Rough figures, taken from calculations and perturbed at random

approximate HSE06 predicts that Zr on Hf's site next to interstitial O in HfO2 (space group Pca21) has an E$_{bind}$ (Zr$_\text{Hf}^{0}$ + O$_\text{i}^{2-}$ -> (Zr$_\text{Hf}$-O$_\text{i}$)$^{2-}$, positive if bound) of 0.36 eV.
approximate HSE06 gives the Sr–Y complex (SrHf–YHf) in ordered Hf$_{0.5}$Zr$_{0.5}$O$_{2}$ (space group Pc) (ordered alloy structure) (remark: the host may rearrange around Sr_Hf–Y_Hf(+2); the host may rearrange around Sr_Hf(+2)) an E$_{bind}$ (Sr$_\text{Hf}^{2+}$ + Y$_\text{Hf}^{0}$ -> (Sr$_\text{Hf}$-Y$_\text{Hf}$)$^{2+}$, positive if bound) of 0.09 eV.
approximate HSE06 predicts that the Sn–Li complex (Sn$_\text{Si}$–Li$_\text{i}$) in alpha-quartz silica (space group P3$_{2}$21) has an E$_{bind}$ (p-type limit, E$_{F}$ = E$_{v}$, positive if bound) of 0.2 eV.
approximate HSE06 predicts that a vacancy of C next to a vacancy of Si in 4H-SiC (space group P63mc) (remark: v_Si can rearrange into a lower defect) has an E$_{bind}$ (neutral pair from neutral constituents, positive if bound) of 4.55 eV.
approximate HSE06 gives the Ti–H complex (Ti$_\text{Hf}$–H$_\text{i}$) in hafnon (hafnium silicate) an E$_{bind}$ (Ti$_\text{Hf}^{1-}$ + H$_\text{i}^{1+}$ -> (Ti$_\text{Hf}$-H$_\text{i}$)$^{0}$, positive if bound) of 0.63 eV.
approximate HSE06 gives the Hf–Si complex (HfZr–SiZr) in monoclinic zirconia an E$_{bind}$ (Hf$_\text{Zr}^{0}$ + Si$_\text{Zr}^{0}$ -> (Hf$_\text{Zr}$-Si$_\text{Zr}$)$^{0}$, positive if bound) of -0.21 eV.